According to ML-r2SCAN+rVV10, La9SnBi3Pt6 [#35] has a predicted E_gap of 0.00 eV.
According to ML-r2SCAN+rVV10 with HSE06 band edges, cubic sodium fluoride (100) with an orthorhombic nickel monosilicide (111) overlayer, coincidence cell 2 (remark: this method failed a lab check) has a Schottky barrier to the conduction band of 3.13 eV.
According to ML-r²SCAN, Y2ScNi [#62] has a predicted E_gap of 0.00 eV.
At the ML-r2SCAN+rVV10 level, CuAu(101) on PbF2(110) (fluorite structure) (remark: this method failed a lab check) shows an ideal work of separation (W_sep) of 0.52 J m-2.